# Machine-learning estimates for known or invented materials (not simulated directly)

[ML-r2SCAN+rVV10] amorphous Si80Fe16Y4 oxynitride with 50% N (remark: a learned potential made the glass): formation energy E_f = -1.87 eV atom⁻¹
[ML-r2SCAN+rVV10] tetragonal MgF2 (100) deposited on rhombohedral CdCl2 (0001) (remark: this method failed a lab check): W_sep = 0.17 J/m2
[ML-r2SCAN and r2SCAN+rVV10] tetragonal Sr4As2S (I4mm, no. 107): low-frequency dielectric constant = 22.8
[ML-r2SCAN] monoclinic AcH(CN2) (P2_1/m, no. 11), temperature: 300: κ_L (avg., isotopically pure, 300 K, r2SCAN-BTE) = 5.0 W/(m K)
[ML-r2SCAN+rVV10] tetragonal mercury thiogallate (HgGa2S4) (I-4, no. 82), mercury–gallium anti-site defect pair, charge: 0: antisite pair formation energy (nearby sites) = 1.21 eV
[ML-r2SCAN+rVV10] Mg (0001)/MnP-structured NiSi (210) (remark: this method failed a lab check): W_sep = 2.14 J/m2
[ML-r2SCAN+rVV10] a-Li0.58Si0.42Ox (remark: a learned potential made the glass): formation energy E_f = -2.75 eV atom⁻¹
[an ML model of an optimally tuned hybrid with spin-orbit coupling] trigonal Ba2HgF6 (P-31m, no. 162): estimated energy band gap = 7.15 eV
[ML-r2SCAN] SrPdCr2O8 (P-3): electron band mass = 4.8 mₑ
[ML-r2SCAN] a-Ge–Si–Sb–Te (34 at.% Ge, 8 at.% Si, 27 at.% Sb and 31 at.% Te) (remark: a learned potential made the glass): static dielectric constant = 29.4
[ML-r2SCAN] Na2NiTiO4 (P2/m) (remark: without LO-TO splitting): ω_max(Γ) = 629 cm^-1
[ML-r2SCAN+rVV10] rhombohedral Rb2Cd3Br8 (R-3m, no. 166), neutral vacant Br site (VBr), under bromine-rich conditions: defect formation energy = 3.08 eV